Machine-learning estimates, not calculations

- NbTe2(20-1) deposited on ZnPtF6(01-12): ML-estimated r²SCAN+rVV10 (remark: this method failed a lab check: work of separation) interface separation energy 0.35 J/m2
- Hf5Al3N(0001) deposited on AlTi4N3(0001): ML-estimated r²SCAN+rVV10 interface separation energy 4.45 J/m2
- Pnma HfSi(110) on Fm-3m SrO(100): ML-estimated r²SCAN+rVV10 (remark: this method failed a lab check: work of separation) interface separation energy 1.08 J/m2
- Ta(100) deposited on WSi2(001): ML-estimated r²SCAN+rVV10 interface separation energy 5.07 J/m2